A fitted model's guesses for known or invented materials.

Q: What does ML-r2SCAN with HSE06 band edges give for a MoN/3C-SiC(110) stack (remark: this method failed a lab check)?
A: The Schottky barrier Φn is 0.40 eV.

Q: What does ML-r2SCAN with HSE06 band edges give for TiB2 on AlN(0001) (remark: this method failed a lab check)?
A: The Schottky barrier Φn is 3.34 eV.

Task: estimate the ML-r2SCAN with HSE06 band edges result for a Pt7Cu/Si(110) stack, with segregated F (remark: this method failed a lab check).
Answer: Schottky barrier Φn 0.63 eV

Task: estimate the ML-r2SCAN with HSE06 band edges result for an YIr2/Ga2AsP(110) stack (remark: this method failed a lab check).
Answer: Schottky barrier Φn 0.94 eV

Task: estimate the ML-r2SCAN with HSE06 band edges result for a PdSi/H-terminated diamond(100) stack (remark: this method failed a lab check).
Answer: Schottky barrier Φn 4.85 eV

Q: What does ML-r2SCAN with HSE06 band edges give for a La2Sb/Si(100) stack (remark: this method failed a lab check)?
A: The Schottky barrier Φn is 0.13 eV.

Q: What does ML-r2SCAN with HSE06 band edges give for a PdSb2/Ge(111) stack (remark: this method failed a lab check)?
A: The Schottky barrier Φn is 0.70 eV.

Q: What does ML-r2SCAN with HSE06 band edges give for a Rh2P/Si(100) stack, with segregated Cl (remark: this method failed a lab check)?
A: The Schottky barrier Φn is 0.50 eV.